Machine-learning estimates, not calculations

Se on O's site next to Sn on Hf's site in monoclinic HfO2 [P21/c] was studied in estimated DFT-HSE06, where its E_b (isolated defects minus complex) for (Se(O)–Sn(Hf))⁺⁴ from Se(O)⁺⁴ + Sn(Hf)⁰ equals 0.46 eV.
Mo(i) migration in cuprite dicopper oxide (q = +3) was studied in ML-estimated DFT-r2SCAN, where its migration barrier equals 0.91 eV.
The lanthanum–vacancy pair moving on the silicon sublattice in diamond-cubic elemental silicon (q = +1) was studied in surrogate DFT-r2SCAN, where its migration barrier equals 2.57 eV.
Within ML-estimated DFT-HSE06, Y on Zr's site next to a vacancy of Zr in HfZrO4 [Pc] (an ordered alloy) is found to have an E_b (isolated defects minus complex) for Fermi level at the host's own trapped hole's level of 0.79 eV.
The complex formed by interstitial chlorine and beryllium incorporated on the gallium sublattice in zincblende gallium monophosphide [F-43m, #216] was studied in surrogate DFT-HSE06 (remark: shallow levels aren't counted), where its E(0/-1) - E_VBM equals 1.59 eV.
The complex formed by manganese incorporated on the aluminum sublattice and magnesium incorporated on the aluminum sublattice in alpha-aluminium oxide was studied in ML-DFT-HSE06 (remark: shallow levels aren't counted), where its E_CBM - E(-1/-2) equals 4 eV.
Ag(i) migration in tetragonal tin(II) oxide (q = +2) was studied in ML-DFT-r2SCAN, where its migration barrier equals 0.53 eV.
Within surrogate DFT-HSE06, Ge(i) migration in rutile tin(IV) oxide (q = +4) is found to have a migration barrier of 0.7 eV.